α-CaF2(110) on tetragonal Ba2SnO4(001) was studied in ML-r²SCAN+rVV10 (remark: this method failed a lab check), where its work of separation equals 0.77 J m⁻².

Within ML-r2SCAN, BaCo2GeO6 (C2/c) is found to have an average linear thermal expansivity at room temperature of 7.3 ppm/K.

Interstitial Cd in Cd2ZnO3 (P-1) (in the growth that favours it most) was studied in ML-r²SCAN+rVV10 with HSE06 band edges (remark: further charges may be stable), where its midgap formation energy equals 0.16 eV.

Within ML-r²SCAN+rVV10 with HSE06 band edges, Ru(0001) on SrSnO3(001) (orthorhombic perovskite structure) is found to have an Ec − EF at the interface of 0.33 eV.

Within ML-r²SCAN+rVV10, amorphous Hf79Sc16Zr5 oxide (remark: a learned potential made the glass) is found to have a Young's modulus of elasticity of 149 GPa.

Within ML-r2SCAN, BaPd2O4 (I41/a) is found to have a formation enthalpy of -1.28 eV atom⁻¹.

La4SbSeS2 (P2/m) was studied in ML-r²SCAN+rVV10, where its bulk elastic modulus equals 74 GPa.

Within ML-r2SCAN, the (101) surface of MgCl2 (P42/mnm) is found to have a valence band maximum below the vacuum level of 8.10 eV.

Ta8Al3CrC12 (P63/mmc) was studied in ML-r2SCAN, where its bulk elastic modulus equals 287 GPa.

Ba2Rh4AuSb3 (P-4m2) was studied in ML-r2SCAN, where its bulk elastic modulus equals 98 GPa.

Within ML-r²SCAN+rVV10 with HSE06 band edges, the CaO(001)–Co(0001) interface is found to have an Ec − EF at the interface of 2.63 eV.

Within ML-r2SCAN, Nb9Bi6C (P-3) is found to have an electron-phonon resistivity at 300 K of 109 μΩ-cm.

ZrP2H18C15S12O8 (P21212) was studied in ML-r²SCAN+rVV10, where its estimated band gap Eg equals 2.22 eV.

Within ML-r2SCAN, the (010) ScIrHg surface (Cmcm) is found to have a WF of 4.34 eV.

Within ML-r²SCAN+rVV10, scheelite ZrGeO4(001) on t-ZrO2(100) (remark: this method failed a lab check) is found to have a work of separation of 1.56 J m⁻².

A neutral selenium vacancy defect (v_Se) in Li14Ni12Se13 (R3) (selenium-rich environment) was studied in ML-r2SCAN, where its E_form equals 3.33 eV.

Within ML-r2SCAN, an amorphous SiO2/HfO2 gate stack with 75% Ti–25% B oxide dipole layer (remark: a learned potential made the glass; this method failed a lab check; the HfO2 is largely crystalline) is found to have a threshold voltage shift of -0.097 V.

a FeB4/InGaAs2(110) Schottky junction was studied in ML-r2SCAN, where its interfacial energy per unit area (γ_int) equals 1.76 J m⁻².

Within ML-r2SCAN, non-crystalline Al0.41Hf0.28Ti0.22Ta0.09O1.84 (remark: a learned potential made the glass) is found to have a total dielectric constant (electronic + ionic) of 16.1.

the (31-1) Fe5Pt2 surface (C2/m) was studied in ML-r2SCAN, where its surface energy equals 2.06 J m⁻².

Within ML-r²SCAN+rVV10, the MoSSe monolayer (Se side down)/HfSiS interface is found to have a work of adhesion W_adh for rigid separation of 0.30 J m⁻².

LaScO3/SrHf0.25Sn0.75O3 on AgSbO3(001) was studied in an ML model of a dielectric-dependent hybrid + SOC (remark: this method failed a lab check), where its valence band lineup (LaScO3 measured from SrHf0.25Sn0.75O3) equals 0.76 eV.

Within ML-r2SCAN, amorphous Sn72In13Ge8W7 oxide (remark: a learned potential made the glass) is found to have a total dielectric constant (electronic + ionic) of 14.5.

the (01-14) ThAg2P2 surface (P-3m1) was studied in an ML model of the study of adsorption in HSE06 (starting from r²SCAN+rVV10's structures), where its energy of oxygen adsorption with the Heyd–Scuseria–Ernzerhof (HSE06) functional equals 0.00 eV.

Within ML-r2SCAN, Sr18Ni6O29 (P4/mmm) is found to have a formation enthalpy of -2.40 eV atom⁻¹.

RbZrS2F (P2_1/m) was studied in ML-r²SCAN+rVV10, where its me* equals 0.93 m_e.

Within ML-r²SCAN+rVV10 with HSE06 band edges, the KBr(110)–Mg(0001) interface is found to have an Ec − EF at the interface of 1.89 eV.

Within ML-r2SCAN, Sr3Cu6Ge7Te9Se5S2 (Pm) is found to have a rigidity modulus of 21.5 GPa.

Within ML-r2SCAN, the (100) LiCaO surface (P4_2/mmc) is found to have a surface energy of 0.68 J m⁻².

Within ML-r2SCAN, the interchange of one S atom and one Se atom in Y2Se2S (C2/m) (charge: 0) is found to have a formation energy of a close antisite pair of 0.05 eV.

Within ML-r2SCAN, amorphous Al53Sc47 oxynitride with 21% N (remark: a learned potential made the glass) is found to have an estimated energy gap including band tails of 3.18 eV.

the (001) Nb2PdPt6 surface (C2/m) was studied in ML-r2SCAN, where its surface energy equals 1.81 J m⁻².